Surrogate-model predictions

crystal & symmetry & system & method & migration barrier [eV] \\
\hline
SiC & P63mc & Cl migration by the interstitial mechanism, 4H, charge +3 & ML-predicted r²SCAN & 2.12 \\